Estimates, from a fitted model

ML-estimated band gap [eV]
P6_3mc CdO0.03S0.97 is 2.37
Li0.5Ge0.95Si0.05Pb1.75S4 is 2.06
Yb4Se3O4 is 1.60
Ru0.8Rh0.2AsSe is 0.83
MgBiBS4 is 2.05
Ba2.9Sn0.1FeSe4Cl is 1.29
Mn2SSe is 2.92
K3CoC6N5.25Ga0.75 is 3.77
NaLiS2O7 is 7.77
Ag2BrClO3 is 3.06
Cs2GeTe3 is 1.36
Fe3Ta2O8 (iron tantalum oxide) is 2.15
CeSAsSe2 is 1.19
SnS1.12Se0.88 is 1.67
Eu6Cu(SiS7)2 is 1.66
Rb2LiDyCl6 (rubidium lithium dysprosium chloride) is 7.09
P6_3/m Ba0.24Mg2.76BH3O3F3 is 7.23
SrZnSiS4 is 4.14
Bi0.97Sb0.03V4Se8 is 0.20
Cs2AgBiF0.98Cl5.02 is 2.89
Cu1.7Li0.3ZnSnS4 is 1.51
Ba0.58Sr1.42ZnWO6 is 3.61
Sm2HfB2O8 is 5.53
LaYSe2.82S0.18 is 1.60
CuInS1.02Se0.98 is 1.23
RbAgCl2 (rubidium silver chloride) is 4.09
Al0.608In0.13Ga0.23C0.032N is 4.08
FeCl0.5F1.5 is 4.74
EuGd0.3Sm0.7CuSe3 is 1.59
Ba4Ga5AgSe12 (barium gallium silver selenide) is 2.13
CaCuCl4O12 is 3.28
Li2.6As0.67Se0.33 is 2.19